These calculated values have been blurred a little, so none is exact.

With exchange and correlation described by approximate r2SCAN meta-GGA, the segregation energy from bulk GaSb for Sc in place of Ga at the interface of InAs on GaSb(001) (1.33×10¹⁴ per cm²) is -0.09 eV.
The approximate HSE06 hybrid DFT data give the ΔE_seg (bulk Ge → interface) for the GaAs/Ge(001) interface containing Li interstitials (1.55×10¹⁴ atoms/cm²) as -0.12 eV.
As for Pb substituting for Ge at the interface between GaAs and the Ge(001) substrate (1.55×10¹⁴ atoms/cm²), the ΔE_seg (bulk Ge → interface) with approximate HSE06 hybrid DFT comes out at -0.2 eV.
The approximate r2SCAN meta-GGA value of the segregation energy from bulk In0.25Ga0.75N for F as an interstitial at the interface of In0.25Ga0.75N on GaN(0001) (0.95×10¹⁴ per cm²) is 0.1 eV.
With the approximate HSE06 hybrid DFT functional, the segregation energy from bulk Si0.25Ge0.75 for S in place of Ge or Si at the interface of Ge on Si0.25Ge0.75(001) (1.59×10¹⁴ per cm²) (remark: the alloy is an ordered stand-in) works out to about 0.0 eV.
The segregation energy from bulk Si0.75Ge0.25 obtained with approximate HSE06 hybrid DFT for an interfacial Pb_Ge or Pb_Si defect in the Si0.75Ge0.25/Si(001) heterostructure (1.69×10¹⁴ atoms/cm²) (remark: the alloy is an ordered stand-in) is about 0.07 eV.
System: an interfacial Be_Ge or Be_Si defect in the Si0.75Ge0.25/Si(001) heterostructure (1.69×10¹⁴ atoms/cm²) (remark: the alloy is an ordered stand-in); functional: approximate r2SCAN meta-GGA; ΔE_seg (bulk Si → interface): -0.30 eV.
Property: ΔE_seg (bulk Ge → interface); system: Te in place of Ge or Si at the interface of Si0.5Ge0.5 on Ge(001) (1.55×10¹⁴ per cm²) (remark: the alloy is an ordered stand-in); approximate HSE06 hybrid DFT value: -0.23 eV.
The approximate r2SCAN meta-GGA functional places the ΔE_seg (bulk Si → interface) for the Si0.75Ge0.25/Si(110) interface containing Cl interstitials (1.19×10¹⁴ atoms/cm²) (remark: the alloy is an ordered stand-in) at about -0.02 eV.
Based on approximate HSE06 hybrid DFT, the segregation energy from bulk GaAs for interstitial H at the In0.5Ga0.5P/GaAs(001) interface (1.56×10¹⁴ atoms/cm²) is estimated at -0.20 eV.
For the ΔE_seg (bulk Si → interface) for the Si0.5Ge0.5/Si(111) interface containing Br interstitials (0.65×10¹⁴ atoms/cm²) (remark: another sort of site lies lower; the alloy is an ordered stand-in), the approximate r2SCAN meta-GGA value is about -0.39 eV.
In this work, the segregation energy from bulk GaAs for B_Al or B_Ga at the Al0.5Ga0.5As/GaAs(001) interface (1.56×10¹⁴ atoms/cm²) at the approximate r2SCAN meta-GGA level is 0.05 eV.
The approximate r2SCAN meta-GGA result for the ΔE_seg (bulk Ge → interface) of Si0.5Ge0.5 on Ge(001) with a substitutional Se impurity (Ge or Si site) at the interface (0.78×10¹⁴ atoms/cm²) (remark: the alloy is an ordered stand-in) is -0.1 eV.
The value we adopt for the approximate HSE06 hybrid DFT segregation energy from bulk Si0.75Ge0.25 of substitutional In on Ge or Si sites at the Si/Si0.75Ge0.25(001) heterointerface (1.66×10¹⁴ atoms/cm²) (remark: the alloy is an ordered stand-in) is 0.0 eV.
Turning to As in place of Ge or Si at the interface of Si0.5Ge0.5 on Si(001) (1.69×10¹⁴ per cm²) (remark: the alloy is an ordered stand-in), the approximate HSE06 hybrid DFT segregation energy from bulk Si0.5Ge0.5 amounts to about -0.07 eV.
